Surrogate-model predictions

{"formula": "Rh", "case": "rhodium-vacancy-assisted migration of rhodium-site lutetium", "xc": "surrogate r²SCAN", "migration barrier [eV]": 2.14}
{"formula": "β-Ga2O3", "case": "complex of gallium-site rhenium and gallium-site tin (ReGa–SnGa)", "xc": "ML-predicted HSE06", "remark": "shallow levels aren't counted", "trap depth Ec − Et (+3/+2) [eV]": 2}
{"formula": "sapphire (Al2O3)", "case": "complex of aluminum-site silicon and an interstitial lithium atom (Si(Al)–Li(i))", "xc": "ML-estimated HSE06", "remark": "shallow levels aren't counted", "trap level Et − Ev (0/-2) [eV]": 7.3}
{"formula": "bixbyite In2O3", "case": "interstitial nitrogen (N(i)) diffusion, charge state +1", "xc": "estimated r²SCAN", "migration barrier [eV]": 1.78}
{"formula": "Si2N2O", "sg": "Cmc21", "case": "I on O's site next to Lu on Si's site", "xc": "ML-predicted HSE06", "pairing energy (energy released on pairing) for neutral defects [eV]": 5.49}
{"formula": "rhombohedral LaAlO3", "sg": "R-3c, #167", "case": "complex of aluminum-site copper and aluminum-site niobium (CuAl–NbAl)", "xc": "ML-HSE06", "remark": "shallow levels aren't counted", "trap level Et − Ev (0/-1) [eV]": 4.11}
{"formula": "monoclinic HfO2", "case": "complex of hafnium-site boron and hafnium-site zirconium (BHf–ZrHf)", "xc": "ML-HSE06", "pairing energy (energy released on pairing) for neutral defects [eV]": 0.05}
{"formula": "ZnO", "sg": "P63mc", "case": "B migration by the vacancy mechanism, wurtzite, on Zn's site, paired with a vacancy of Zn, charge -1", "xc": "ML-r²SCAN", "migration barrier [eV]": 2}
{"formula": "zircon-type HfSiO4", "case": "oxygen-vacancy-assisted migration of oxygen-site bromine, charge state +3", "xc": "ML-predicted r²SCAN", "migration barrier [eV]": 3.28}
{"formula": "cubic diamond (C)", "case": "complex of magnesium at a substitutional site and selenium at a substitutional site (MgC–SeC)", "xc": "ML-estimated HSE06", "remark": "shallow levels aren't counted", "trap level Et − Ev (0/-1) [eV]": 4.76}
{"formula": "bixbyite Y2O3", "case": "interstitial niobium (Nb(i)) diffusion, charge state +2", "xc": "ML-estimated r²SCAN", "migration barrier [eV]": 2.12}
{"formula": "monoclinic ZrO2", "case": "complex of zirconium-site barium and zirconium-site hafnium (BaZr–HfZr)", "xc": "ML-estimated HSE06", "pairing energy (energy released on pairing) for Ba(Zr)^{+1} + Hf(Zr)^{0} → (Ba(Zr)-Hf(Zr))^{+1} [eV]": 0}
{"formula": "Ca1 F2", "sg": "Fm-3m, #225", "case": "complex of calcium-site strontium and an interstitial chlorine atom (Sr(Ca)–Cl(i))", "xc": "ML-predicted HSE06", "pairing energy (energy released on pairing) for Sr(Ca)^{0} + Cl(i)^{0} → (Sr(Ca)-Cl(i))^{0} [eV]": 0.31}
{"formula": "rutile SnO2", "sg": "P42/mnm, #136", "case": "complex of tin-site aluminum and tin-site sodium (AlSn–NaSn)", "xc": "ML-predicted HSE06", "pairing energy (energy released on pairing) for Al(Sn)^{0} + Na(Sn)^{+1} → (Al(Sn)-Na(Sn))^{+1} [eV]": 1.31}
{"formula": "rutile GeO2", "sg": "P42/mnm, #136", "case": "complex of germanium-site calcium and germanium-site lithium (CaGe–LiGe)", "xc": "surrogate HSE06", "remark": "shallow levels aren't counted", "trap level Et − Ev (-1/-2) [eV]": 1.81}
{"formula": "rhombohedral YOF", "case": "interstitial boron (B(i)) diffusion, charge state +1", "xc": "ML-r²SCAN", "migration barrier [eV]": 1.43}
{"formula": "Hf1 O4 Zr1", "sg": "Pc, #7", "case": "complex of hafnium-site lanthanum and an interstitial manganese atom (La(Hf)–Mn(i)), ordered alloy", "xc": "ML-estimated HSE06", "remark": "shallow levels aren't counted", "trap level Et − Ev (-1/-2) [eV]": 4.65}
{"formula": "As1 Ga1", "case": "complex of gallium-site rhenium and gallium-site rhenium (ReGa–ReGa)", "xc": "surrogate HSE06", "pairing energy (energy released on pairing) for Re(Ga)^{+1} + Re(Ga)^{+1} → (Re(Ga)-Re(Ga))^{+2} [eV]": 0.13}
{"formula": "wurtzite AlN", "sg": "P63mc", "case": "As on N's site next to Fe on Al's site", "xc": "ML-predicted HSE06", "remark": "shallow levels aren't counted", "trap level Et − Ev (0/-1) [eV]": 3.42}
{"formula": "Ga1 In1 O4 Zn1", "sg": "P2/m, #10", "case": "complex of zinc-site magnesium and gallium-site manganese (MgZn–MnGa), ordered alloy", "xc": "estimated HSE06", "remark": "shallow levels aren't counted", "trap level Et − Ev (+2/+1) [eV]": 0.37}
{"formula": "anatase (TiO2)", "case": "complex of titanium-site iron and titanium-site silicon (FeTi–SiTi)", "xc": "ML-predicted HSE06", "pairing energy (energy released on pairing) for EF at the CBM [eV]": 0.17}
{"formula": "β-Si3N4", "case": "complex of silicon-site potassium and a nitrogen monovacancy (KSi–VN)", "xc": "ML-predicted HSE06", "pairing energy (energy released on pairing) for K(Si)^{-1} + V(N)^{+1} → (K(Si)-V(N))^{0} [eV]": 4.44}
{"formula": "C54 TiSi2", "case": "titanium-vacancy-assisted migration of titanium-site sulfur", "xc": "ML-r²SCAN", "migration barrier [eV]": 3.66}
{"formula": "wurtzite GaN", "sg": "P63mc", "case": "Hf on Ga's site next to Li on Ga's site", "xc": "surrogate HSE06", "pairing energy (energy released on pairing) for Hf(Ga)^{+1} + Li(Ga)^{-2} → (Hf(Ga)-Li(Ga))^{-1} [eV]": 1.19}